| Crystal | Space group | Case | Functional | Result |
|---|---|---|---|---|
| Th2TiMn3NiPt | C2 | - | ML-DFT (r2SCAN) | ε″ (interband, 3 eV) 14.6 |
| NaMn2SbO6 | R3 | - | ML-r2SCAN+U shifted to the HSE06 gap | photovoltaic efficiency limit of a 0.5 μm film from direct optical transitions 20.9 % |
| CsAcGeS4 | P21/m | evaluated at temperature T = 300 K | ML-DFT (r2SCAN) | c-axis lattice thermal conductivity 0.55 W m⁻¹ K⁻¹ |
| MoFe3Ni12 | P4/mmm | - | ML-DFT (r2SCAN) | lowest plasmon energy ħω_pl 11.8 eV |
| Ca2Pt3IrZn4 | P-4m2 | - | ML-DFT (r2SCAN) | elastic constant C44 30.3 GPa |
| Ba2Pd3Se4 | Fddd | - | ML-hybrid DFT (HSE06) | D_calc 6.36 g/cm³ |
| ScInGa5 | P-62m | - | ML-DFT (r2SCAN) | imaginary permittivity ε″ at 633 nm 32.2 |
| BaSrIr2Zn4 | Amm2 | - | ML-DFT (r2SCAN) | unscreened intraband plasma energy 3.58 eV |